Rough figures, taken from calculations and perturbed at random.

For the P impurity in Mo at T = 600 K, approximate DFT (r2SCAN) gives the strongest segregation energy as -2.37 eV.
The approximate DFT (r2SCAN) number for the energy for Ga-site substitution in the In0.25Ga0.75As interior with respect to the main interfacial site of the B-on-Ga or B-on-In substitutional defect at the interface of In0.25Ga0.75As on (001) GaAs (1.56 x 10^14 cm^-2) is about 0.09 eV.
The short answer is that the approximate hybrid DFT (HSE06) pairing energy for neutral defects (positive means attraction) for the F_O-Ti_Hf associate in monoclinic HfO2 is 2.9 eV.
According to approximate DFT (r2SCAN), the solute segregation energy ΔE_seg referenced to a bulk-like site in Si for substitutional Mg on Ge or Si sites at the Ge/Si(111) interface (1.95 x 10^14 cm^-2) equals -0.9 eV.
The entry for Li on Ga's site next to Ti on Ga's site in β-Ga2O3 (C2/m) records the approximate hybrid DFT (HSE06) (0/-1) level relative to the valence band maximum as about 1.26 eV.
Approximate DFT (r2SCAN) relative energy of the most stable configuration found at 4.45 Å separation (q = -2, closest pair set to zero) for the La_Hf-N_O associate in monoclinic HfO2: about -0.17 eV.
The Ev(MoSe2) - Ev(PdSe2) that approximate r2SCAN+rVV10 with HSE06 band edges assigns to a PdSe2/MoSe2 van der Waals heterostructure (remark: this method failed a lab check: barrier for holes) is about 0.3 eV.
Within the approximate DFT (r2SCAN) approximation, the dopant energy at the interface relative to that in bulk GaN for Sb_N at the AlN/GaN(0001) interface (2.85 x 10^14 cm^-2) takes the value about 0.02 eV.
We consider a MoSeS/WTeS van der Waals heterostructure (remark: this method failed a lab check: barrier for holes), for which the approximate r2SCAN+rVV10 with HSE06 band edges Ev(WTeS) - Ev(MoSeS) is about -0.10 eV.
Result for the Ca impurity in Pt at T = 850 K, approximate DFT (r2SCAN) level, free energy of grain boundary segregation: about -0.56 eV.
